# ML estimates for possibly hypothetical materials (not calculations)

When Ca4Y2Mg3Al (P1) is calculated with ML-r2SCAN, the transverse sound speed is 2.7 km/s.
We ran ML-r2SCAN on hexagonal Y3NiGa2Al3 (P-62m, no. 189) and found that its resistivity times mean free path is 33 ×10⁻¹⁶ Ω m².
When pyroxene CaMnGe2O6 is calculated with ML-r2SCAN+U, the widest phonon gap is 140 cm-1.
We ran ML-r2SCAN on tetragonal BaIr2Ga2 (I4/mmm, no. 139) and found that its interband ε2 (3 eV) is 12.
When monoclinic CaMgZn2GaFe2W16 (C2/m, no. 12) is calculated with ML-r2SCAN (remark: probably metallic, and in good metals electrons carry most of the heat), the minimum lattice thermal conductivity is 0.80 W/(m K).
We ran ML-r2SCAN + spin-orbit coupling on triclinic C26H38N6S2 (P-1, no. 2) and found that its r2SCAN gap with the coupling is 3.4 eV.
When triclinic La6Si2Sb3As3Pd7 (P1, no. 1) is calculated with ML-r2SCAN, the interband ε2 (1 eV) is 16.
When cubic AgCuAuZn (F-43m, no. 216) is calculated with ML-r2SCAN, the permittivity at 633 nm (ε2) is 1.